Estimates for ideal, clean interfaces

the AgMg (110)/B-terminated rhenium diboride (0001) (rhenium diboride structure) interface was studied in ML-estimated r2SCAN+rVV10 (remark: this method has passed no lab check, and failed one on pairs that react), where its separation work equals 1.8 J m-2.
the cubic LiZn (100)/orthorhombic BaAg$_{2}$ (121) interface was studied in ML-estimated r2SCAN+rVV10, where its ideal work of separation (W$_{sep}$) equals 1.31 J m-2.
Within ML-estimated r2SCAN+rVV10, P21/m HfSe3(001) on I4/mmm XeF2(101) is found to have an ideal work of separation (W$_{sep}$) of 0.19 J m-2.
Within ML-estimated r2SCAN+rVV10, the cubic iron (111)/rhombohedral Ba$_{2}$BiSbO$_{6}$ (10-14) interface (remark: this method failed a lab check: work of separation) is found to have an ideal work of separation (W$_{sep}$) of 1.79 J m-2.
Within ML-estimated r2SCAN+rVV10, the tetragonal indium (110)/cubic lanthanum monosulfide (100) interface is found to have an ideal work of separation (W$_{sep}$) of 1.12 J m-2.
the cubic PrMg$_{2}$ (111)/tetragonal platinum manganese (110) interface was studied in ML-estimated r2SCAN+rVV10, where its ideal work of separation (W$_{sep}$) equals 2.93 J m-2.
P63/mmc Cd(10-11) on Cmcm LaRh(010) was studied in ML-estimated r2SCAN+rVV10, where its ideal work of separation (W$_{sep}$) equals 1.77 J m-2.
the cubic NiMnSb (111)/orthorhombic platinum silicide (011) interface was studied in ML-estimated r2SCAN+rVV10, where its ideal work of separation (W$_{sep}$) equals 2.89 J m-2.